These calculated values have been blurred a little, so none is exact

| formula | symmetry | case | theory | remark | result |
|---|---|---|---|---|---|
| monoclinic HfO2 | P21/c | complex of the O monovacancy and the In-on-Hf substitution at nearest-neighbour separation | approximate HSE06 | - | fixed-charge binding energy (q = -1) 1.56 eV |
| beta-SiC | - | one H atom in an interstitial position as a nearest neighbour of P at a site normally held by Si | approximate HSE06 | - | +2/0 level, VBM-referenced 1.41 eV |
| α-quartz SiO2 | - | one C atom in place of a host Si atom immediately neighbouring an interstitial O atom | approximate HSE06 | C_Si–O_i(-2) is lower with its parts further apart | stabilization energy of the pair in C_Si(0) + O_i(-2) → C_Si–O_i(-2) 0.16 eV |
| A-type La2O3 | - | Zr occupying one La site next to the Hf_La substitutional defect | approximate HSE06 | a level of Hf_La–Zr_La(-1) may be missing; a level of Hf_La(0) may be missing | association energy for Hf_La(0) + Zr_La(-1) → Hf_La–Zr_La(-1) 0.16 eV |
| silicon | - | Zn at a Si site paired with a Li_i interstitial | approximate HSE06 | - | E_B (neutral) 1.85 eV |
| wurtzite GaN | P63mc | B at a Ga site paired with a Be atom occupying a Ga site | approximate HSE06 | - | binding energy (positive if they attract) (between neutral defects) 0.7 eV |
| Hf0.5Zr0.5O2 in hafnia's polar orthorhombic form, with Hf and Zr in alternate (001) planes | - | Al on Hf's site next to Ti on Hf's site | approximate HSE06 | Al_Hf–Ti_Hf can rearrange into a lower defect | thermodynamic charge transition level (-2/-3) from the valence band 5.19 eV |
| germanium | - | Sb on Ge's site next to a vacancy of Ge | approximate HSE06 | - | transition level for 0/-1 relative to the VBM 0.22 eV |
| crystalline InGaZnO4, with Ga and Zn ordered in rows | - | nearest-neighbour configuration of the O_i defect and substitutional Si on the Ga site | approximate HSE06 | - | association energy for Si_Ga(+1) + O_i(0) → Si_Ga–O_i(+1) 0.24 eV |
| α-Al2O3 | - | complex of a C_O substitution and Mg on the Al site | approximate HSE06 | - | location of ε(-1/-2) above the valence band edge 4.6 eV |
| BN | F-43m | Ge interstitial, q = +2, zinc-blende | approximate r2SCAN | - | migration barrier (in all three dimensions) 4.59 eV |
| zinc-blende GaAs | - | Si_As-Sn_Ga pair | approximate HSE06 | - | complex binding energy, Si_As(-1) + Sn_Ga(+1) → Si_As–Sn_Ga(0) 0.48 eV |